crystal & space group & theory & remark & result \\
\hline
amorphous Zn54In29Al17 oxide & - & ML-r2SCAN meta-GGA & a learned potential made the glass & ε(0) 12.9 \\
orthorhombic CoO$_5$S & Aea2, No. 41 & ML-r2SCAN+U and HSE06 & - & static k value 7.3 \\